Machine-learning estimates, not calculations

HfSiO4 (space group I41/amd), complex of a Ge atom occupying a Si site and a V_Hf vacancy
functional: estimated HSE06
remark: shallow levels aren't counted
E_C − ε(+1/0): 6.15 eV

bulk hexagonal BN, aluminum in place of one boron atom paired with nickel in place of one boron atom
functional: ML-predicted HSE06
remark: shallow levels aren't counted
CBM-referenced depth of ε(+1/0): 4.96 eV

antiferrodistortive SrTiO3, Fe_Sr substitutional defect with interstitial Cr as its nearest neighbour
functional: ML-HSE06
remark: shallow levels aren't counted
depth of the +1/0 level below the CBM: 0.54 eV

baddeleyite (ZrO2), Hf substituting for Zr next to Ga on the O sublattice
functional: surrogate HSE06
remark: shallow levels aren't counted
transition level below conduction band (-1/-2): 1.15 eV

beta-Ga2O3 (space group C2/m), complex of Y in place of one Ga atom and an extra, interstitial Cr atom
functional: ML-estimated HSE06
remark: shallow levels aren't counted
E_C − ε(+1/0): 0.45 eV

Hf0.5Zr0.5O2 in hafnia's polar orthorhombic form, with Hf and Zr in alternate (001) planes, first-neighbour pair formed by one O atom in an interstitial position and substitutional Ge on the Hf site
functional: ML-estimated HSE06
remark: shallow levels aren't counted
energy of the -2/-4 transition below the conduction band bottom: 1.2 eV

diamond cubic Si (space group Fd-3m), Ag_Si-Li_i pair
functional: surrogate HSE06
remark: shallow levels aren't counted
+1/0 thermodynamic level below the CBM: 0.78 eV

α-Al2O3 (space group R-3c), Be on Al's site next to Ge on Al's site
functional: estimated HSE06
remark: shallow levels aren't counted
transition level below conduction band (-2/-4): 0.02 eV

4H-SiC, empty C lattice site immediately neighbouring an interstitial Cu atom
functional: ML-HSE06
remark: shallow levels aren't counted
energy of the 0/-1 transition below the conduction band bottom: 0.87 eV

bulk 2H-WS2, one Sn atom in place of a host W atom immediately neighbouring the W vacancy
functional: surrogate HSE06
remark: shallow levels aren't counted
CBM-referenced depth of ε(0/-1): 1.27 eV

wurtzite AlN (space group P63mc), C-on-N substitution adjacent to the Al_N substitutional defect
functional: ML-HSE06
remark: shallow levels aren't counted
distance of the 0/-1 level below the conduction band: 1.82 eV

rock-salt MgO, Be on Mg's site next to Nb on Mg's site
functional: estimated HSE06
remark: shallow levels aren't counted
distance of the +3/+2 level below the conduction band: 3.86 eV